Task: estimate the ML model of a dielectric-dependent hybrid + SOC result for the LaAlxIn1−xO3 (x = 0.5)/NaSbO3 heterojunction, coherently strained to (001)-oriented K0.5Ag0.5NbO3 (remark: this method failed a lab check).
Answer: barrier height for electrons going from the first layer to the second layer -3.90 eV

Q: What does an ML model of a dielectric-dependent hybrid + SOC give for the LaScO3/LaGaxSc1−xO3 (x = 0.5) heterojunction, coherently strained to (001)-oriented AgTaO3 (remark: this method failed a lab check)?
A: The barrier height for electrons going from the first layer to the second layer is 0.37 eV.

Q: What does an ML model of a dielectric-dependent hybrid + SOC give for the AgTaO3/PbTixGe1−xO3 (x = 0.75) heterojunction, coherently strained to (001)-oriented SrTiO3 (remark: this method failed a lab check)?
A: The barrier height for electrons going from the first layer to the second layer is -0.29 eV.

Q: What does an ML model of a dielectric-dependent hybrid + SOC give for the β-Al0.25In0.25Ga1.5O3/β-Al1.25In0.5Ga0.25O3 heterojunction, coherently strained to (−201)-oriented β-Ga2O3 (remark: this method failed a lab check)?
A: The barrier height for electrons going from the first layer to the second layer is 0.52 eV.

Q: What does an ML model of a dielectric-dependent hybrid + SOC give for La0.5Y0.5Ga0.25Sc0.75O3/LaSc0.25In0.75O3 on LaScO3(001) (remark: this method failed a lab check)?
A: The barrier height for electrons going from the first layer to the second layer is -0.66 eV.

Task: estimate the ML model of a dielectric-dependent hybrid + SOC result for KTa0.75Nb0.25O3/NaNb0.5Sb0.5O3 on BaHf0.5Ge0.5O3(001) (remark: this method failed a lab check).
Answer: barrier height for electrons going from the first layer to the second layer 0.34 eV

Task: estimate the ML model of a dielectric-dependent hybrid + SOC result for β-Al0.75In0.25GaO3/β-Al0.5In0.25Ga1.25O3 on β-AlGaO3(−201) (remark: this method failed a lab check).
Answer: barrier height for electrons going from the first layer to the second layer -0.25 eV

Q: What does an ML model of a dielectric-dependent hybrid + SOC give for the NaSbO3/SrxPb1−xTiO3 (x = 0.5) heterojunction, coherently strained to (001)-oriented KTaO3 (remark: this method failed a lab check)?
A: The barrier height for electrons going from the first layer to the second layer is 1.43 eV.

Task: estimate the ML model of a dielectric-dependent hybrid + SOC result for Ba0.5Pb0.5Hf0.5Ti0.5O3/Sr0.5Ca0.5Hf0.25Sn0.75O3 on KTaO3(001) (remark: this method failed a lab check).
Answer: barrier height for electrons going from the first layer to the second layer 0.64 eV

Q: What does an ML model of a dielectric-dependent hybrid + SOC give for the PbTiO3/LaGaO3 heterojunction, coherently strained to (001)-oriented PbZr0.5Sn0.5O3 (remark: this method failed a lab check)?
A: The barrier height for electrons going from the first layer to the second layer is 1.78 eV.

Q: What does an ML model of a dielectric-dependent hybrid + SOC give for β-Al1.5In0.25Ga0.25O3/β-Al0.75In0.5Ga0.75O3 on β-AlGaO3(001) (remark: this method failed a lab check)?
A: The barrier height for electrons going from the first layer to the second layer is -0.93 eV.

Task: estimate the ML model of a dielectric-dependent hybrid + SOC result for the β-Al1.5In0.25Ga0.25O3/β-AlInxGa1−xO3 (x = 0.25) heterojunction, coherently strained to (001)-oriented β-Ga2O3 (remark: this method failed a lab check).
Answer: barrier height for electrons going from the first layer to the second layer -0.33 eV